Rough figures, taken from calculations and perturbed at random

Within approximate HSE06, S on O's site next to S on O's site in m-HfO2 (remark: a level of S_O–S_O may be missing) is found to have a distance of the 0/-1 level below the conduction band of 0.18 eV.